A fitted model's guesses for known or invented materials (not first-principles results):

## Al (No. 229), dilute solid solution of iron
ML-DFT-r2SCAN results
dissolution energy from the elemental solute: -0.47 eV

## Pd (Fm-3m), dilute Mn solute
ML-DFT-r2SCAN results
dissolution energy from the elemental solute: -1.64 eV